A fitted model's guesses for materials that may not exist (not calculations)

* scheelite-type HfGeO4(001) covered by hexagonal PbI2(0001) [4H polytype], coincidence cell 2: ML-r2SCAN+rVV10 shortest interfacial contact distance 3.4 angstrom
* Pnma SrGd2O4(100) on F-43m CdS(100): ML-r2SCAN+rVV10 shortest interfacial contact distance 2.2 angstrom
* tetragonal Hf3Si2(110) covered by cubic FeRh(100): ML-r2SCAN+rVV10 shortest interfacial contact distance 2.4 angstrom
* half-Heusler YNiSb(110) covered by fcc Pt(111): ML-r2SCAN+rVV10 shortest interfacial contact distance 2.5 angstrom
* tetragonal TlInSe2(100) covered by orthorhombic InVO4(010): ML-r2SCAN+rVV10 shortest interfacial contact distance 2.4 angstrom
* cubic PbSe(100) covered by cubic LuS(100): ML-r2SCAN+rVV10 shortest interfacial contact distance 2.8 angstrom
* cubic BP(110) covered by hexagonal V2AlC(0001): ML-r2SCAN+rVV10 shortest interfacial contact distance 2.1 angstrom
* fcc Al(100) covered by monoclinic Nb6C5(021): ML-r2SCAN+rVV10 shortest interfacial contact distance 2.0 angstrom
* rhombohedral CrI3(0001) covered by cubic LaAlO3(110): ML-r2SCAN+rVV10 shortest interfacial contact distance 3.3 angstrom
* tetragonal Ba2PbO4(001) covered by tetragonal ZnCN2(100): ML-r2SCAN+rVV10 shortest interfacial contact distance 1.9 angstrom
* rhombohedral InGaZnO4(11-20) covered by trigonal PtSe2(0001): ML-r2SCAN+rVV10 shortest interfacial contact distance 2.8 angstrom
* R-3m Y2C(0001) on P-421c Pd4Se(110): ML-r2SCAN+rVV10 shortest interfacial contact distance 2.7 angstrom
* ferroelectric orthorhombic HfO2(100) covered by 6H SiC(0001)B: ML-r2SCAN+rVV10 shortest interfacial contact distance 1.6 angstrom
* MgZrO3(0001) [R-3] covered by orthorhombic GeSe(001): ML-r2SCAN+rVV10 shortest interfacial contact distance 2.5 angstrom
* orthorhombic GeSe(100) covered by cubic HfW2(100): ML-r2SCAN+rVV10 shortest interfacial contact distance 2.5 angstrom
* tetragonal CuBSe2(110) covered by tetragonal GeO2(110): ML-r2SCAN+rVV10 shortest interfacial contact distance 1.6 angstrom
* P-62m Pd2Si(0001) on Fm-3m LiCl(100), fit 2: ML-r2SCAN+rVV10 shortest interfacial contact distance 2.7 angstrom
* cubic InSb(110) covered by bcc Nb(100): ML-r2SCAN+rVV10 shortest interfacial contact distance 2.8 angstrom
* tetragonal ZrAl3(101) covered by orthorhombic RuB2(001): ML-r2SCAN+rVV10 shortest interfacial contact distance 2.2 angstrom
* orthorhombic Ta3N5(110) covered by ε-GaSe(0001): ML-r2SCAN+rVV10 shortest interfacial contact distance 3.0 angstrom
* monoclinic AlGa3N4(010) [wurtzite (11-20)] covered by orthorhombic AuSn4(001): ML-r2SCAN+rVV10 shortest interfacial contact distance 2.1 angstrom
* cubic Ge(100) covered by CsCl-type NdCd(100): ML-r2SCAN+rVV10 shortest interfacial contact distance 2.9 angstrom
* SnSe(010) [Cmcm] covered by monoclinic HfZrO4(001) [ferroelectric hafnia (100)]: ML-r2SCAN+rVV10 shortest interfacial contact distance 2.7 angstrom
* I4mm Pb2ZrTiO6(100) [perovskite (110)] on P42/nmc Zn3P2(100), fit 2: ML-r2SCAN+rVV10 shortest interfacial contact distance 1.9 angstrom
* I41/amd YPO4(100) on P3221 SiO2(01-11): ML-r2SCAN+rVV10 shortest interfacial contact distance 1.7 angstrom
* triclinic HfZrO4(001) [baddeleyite (001)] covered by C15 YPt2(100): ML-r2SCAN+rVV10 shortest interfacial contact distance 2.2 angstrom
* rhombohedral BiFeO3(11-20) covered by fcc Au(111): ML-r2SCAN+rVV10 shortest interfacial contact distance 2.2 angstrom
* cubic TiC(100) covered by cubic LiCl(100): ML-r2SCAN+rVV10 shortest interfacial contact distance 2.3 angstrom
* trigonal SiO2(10-11) covered by cubic NaCl(110), coincidence cell 2: ML-r2SCAN+rVV10 shortest interfacial contact distance 2.0 angstrom
* orthorhombic GeSe(001) covered by hexagonal Sc2O2S(0001), coincidence cell 2: ML-r2SCAN+rVV10 shortest interfacial contact distance 2.3 angstrom
* hexagonal MoSe2(0001) covered by cubic MgAg(111), coincidence cell 2: ML-r2SCAN+rVV10 shortest interfacial contact distance 2.6 angstrom
* cubic CaO(100) covered by orthorhombic BaGeO3(001): ML-r2SCAN+rVV10 shortest interfacial contact distance 2.4 angstrom